| Crystal | Space group | Case | Theory | Phononic part of the thermal conductivity [W m-1 K-1] |
|---|---|---|---|---|
| MnB2Se2S2 | P1 | at 300 K | ML-r2SCAN meta-GGA | 11.3 |
| Tb3MoO6(BO3) | P63 | at 300 K | ML-r2SCAN meta-GGA | 2.52 |
| Sr8La4Te5P2N4 | Ima2 | at 300 K | ML-r2SCAN+rVV10 | 1.24 |
| NaFe4P4O19 | P1 | at 300 K | ML-r2SCAN+U | 1.54 |
| BaSr3Sb2O | I4mm | at 300 K | ML-r2SCAN+rVV10 | 2.83 |
| Ca3Gd12ZnFe3Rh8O37 | P2/c | at 300 K | ML-r2SCAN+U | 2.76 |
| AsNO4 | Pnma | at 300 K | ML-r2SCAN+rVV10 | 2.06 |
| C8H4CuMg4NiS4 | P42/mmc | at 300 K | ML-r2SCAN+rVV10 | 6.0 |